A fitted model's guesses for known or invented materials (not simulated directly).

ML-r2SCAN+rVV10 and r2SCAN run on Al2Te2S (Cc) finished: largest longitudinal e = 0.24 C/m²
ML-r²SCAN run on BiMg2SbO6 (R3) finished: largest longitudinal e = 0.58 C/m²
ML-r²SCAN run on Ca3Si6O9N4 (P3) finished: largest longitudinal e = 0.35 C/m²
ML-r²SCAN run on ZnGa4Sb4Se (R3m) finished: largest longitudinal e = 0.24 C/m²
ML-r²SCAN run on Cu2HgSiCl2S2 (P1) finished: largest longitudinal e = 0.40 C/m²
ML-r2SCAN+rVV10 and r2SCAN run on MgAl2S2Se2 (C2) finished: largest longitudinal e = 0.25 C/m²
ML-r²SCAN run on BiCa2SbO6 (P2_1) finished: largest longitudinal e = 0.84 C/m²
ML-r2SCAN and HSE06 run on Sm3MnAlTe7 (P6_3) finished: largest longitudinal e = 1.12 C/m²
ML-r²SCAN run on Ba2ZnGe2O7 (P-421m) finished: largest longitudinal e = 0.08 C/m²
ML-r²SCAN run on Zn2Ge2AsP3 (C2) finished: largest longitudinal e = 0.12 C/m²
ML-r²SCAN run on Rb5La4Si4O16F (I-4) finished: largest longitudinal e = 0.05 C/m²
ML-r²SCAN run on Ag2CeBO4 (I-4) finished: largest longitudinal e = 0.24 C/m²